Within ML-r2SCAN, GaInN2Sc4 (P-6m2, no. 187) is found to have an ε″ (interband, 1.25 eV) of 19.3.

Within ML-r2SCAN, BIrY (P-6m2, no. 187) is found to have an ε″ (interband, 1.25 eV) of 17.6.

Al2SrZn2 (P4/nmm, no. 129) was studied in ML-r2SCAN, where its ε″ (interband, 1.25 eV) equals 14.0.

Within ML-r2SCAN, AuCa4Rh (P4/mmm, no. 123) is found to have an ε″ (interband, 1.25 eV) of 33.9.

LaIr2 (P-3m1) was studied in ML-r2SCAN, where its ε″ (interband, 1.25 eV) equals 44.4.

Within ML-r2SCAN, BiPd2Se (P-6m2, no. 187) is found to have an ε″ (interband, 1.25 eV) of 33.6.

Ca2Ga3W2Zn (Cm, no. 8) was studied in ML-r2SCAN, where its ε″ (interband, 1.25 eV) equals 25.5.

Within ML-r2SCAN, Mg5Ni4Cu (P4/mmm) is found to have an ε″ (interband, 1.25 eV) of 20.5.

Within ML-r2SCAN, TaZnGa (P-6m2) is found to have an ε″ (interband, 1.25 eV) of 26.7.

Ag5CoPtZn (R3m, no. 160) was studied in ML-r2SCAN, where its ε″ (interband, 1.25 eV) equals 29.4.

Li4Pm3Rh9Sn4Zn15 (Immm, no. 71) was studied in ML-r2SCAN, where its ε″ (interband, 1.25 eV) equals 29.3.

Within ML-r2SCAN+rVV10, Ag2Cl7Na3 (I4/mmm, no. 139) is found to have an ε″ (interband, 1.25 eV) of 3.42.